Output of a DFT surrogate for materials that may not exist (not first-principles results):

At the ML-r²SCAN level, a single sulfur impurity atom in A15 W shows a solution energy relative to the elemental solute of 2.31 eV.
At the ML-r2SCAN and r2SCAN+rVV10 level, ClFO6P2Pu (No. 5) shows a low-frequency dielectric constant of 8.2.